These notes report only estimates from a machine-learned model of what the named methods would give, not calculations or measurements. Some random noise has been added.

The estimated HSE06 trap binding energy (last interstitial only, all species neutral, positive if trapped) for a complex of one vacancy and four Al on adjoining lattice sites in diamond cubic Si (Fd-3m) after capturing an extra Cu atom between lattice sites is 2.3 eV.
The predicted association energy (neutral pair from neutral constituents, isolated defects minus complex) for the Fe_Si-H_N complex in β-Si3N4, using estimated HSE06, is about 2.6 eV.
Next is S at an interstitial site at the plane of contact between Zn (hcp) and Si(111) (remark: an idealized interface), where estimated r²SCAN puts the segregation energy per atom (most stable interface position minus a position inside the semiconductor) at -2.5 eV.
The predicted complex binding energy for neutral defects (> 0 is attractive) for the B-Br pair (B$_{i}$–Br$_{Si}$) in diamond cubic silicon (Fd$\bar{3}$m), using estimated HSE06, is about 3.1 eV.
This section concerns the dopant-decorated vacancy Si2V in diamond-cubic Ge (Fd-3m, cubic) with an extra Ni atom between lattice sites attached, whose interstitial binding energy (relative to the existing neutral cluster and a distant neutral interstitial, positive if bound) in estimated HSE06 is 3.52 eV.
The estimated r2SCAN+rVV10 data give the relaxed separation work (lower of the values for leaving the impurity on the film or on the substrate) for a layer of Sn(100) on a substrate of CaF2(111) (fluorite structure) with a sheet density of 6.1e14 B atoms per cm² sandwiched between them (remark: this method failed a lab check: a work of adhesion's change between two substrates) as 0.4 J/m^2.
The predicted relaxed adhesion energy (work per area to split the interface, minimized over which surface keeps the impurity) for the TiN(001)/Ti-terminated Ti2AlC(0001) (211 MAX structure) interface with B at a coverage of 0.45 ML (remark: this method has passed no lab check, and failed one on pairs that react), using estimated r2SCAN+rVV10, is about 2.8 J/m^2.
The estimated HSE06 value of the binding energy (neutral pair from neutral constituents, energy cost of separating the pair) for the gold-vacancy pair (AuZn–VTe) in ZnTe is about 1.9 eV.
For a complex of cobalt at the aluminum position and an aluminum-site vacancy in θ-Al2O3, estimated HSE06 gives the E_bind (positive = bound) for neutral pair from neutral constituents as 0.5 eV.
The segregation energy (negative when the best interface site is more stable than a site inside the semiconductor) that estimated r²SCAN assigns to an interface between ErSi and Si(110) containing the Ag_i defect (remark: an idealized interface) is about -1.17 eV.
Estimated HSE06 binding energy (positive if they attract) (between neutral defects) for a Li_i-Br_Ge pair in Ge: about 1.11 eV.
Estimated HSE06 binding energy Eb (neutral defects, positive means attraction) for a complex of Ti at an interstitial site and Ag at an interstitial site in alpha-gallium mononitride: 1.4 eV.
The estimated HSE06 number for the pair binding energy (positive means attraction) for neutral defects of a vacancy of Se next to interstitial Li in 2H-WSe2 (P63/mmc) is about 1.5 eV.
The estimated r2SCAN+rVV10 result for the relaxed interfacial work of separation of an interface holding S impurities at 8.8e14 cm⁻² between Pb(111) and NbB(010) (CrB structure) (remark: this method has passed no lab check, and failed one on pairs that react) is 0.7 J/m^2.
We consider the complex formed by a copper interstitial and a zinc dopant on a gallium site in gallium mononitride (GaN), for which the estimated HSE06 binding energy (positive if they attract) (between neutral defects) is about 3.8 eV.
For an interface between TaGe2 and Si(001) containing C at an interstitial site (remark: an idealized interface), the segregation energy (best interface site versus semiconductor bulk, negative values favour pile-up) expected from estimated r²SCAN is -2.5 eV.
Turning to substitutional Mg at the boundary between Si(001) and a film of Ta2Si (remark: an idealized interface), the estimated r²SCAN minimum segregation energy (interface minus semiconductor interior, at the most favourable site) amounts to -2.7 eV.
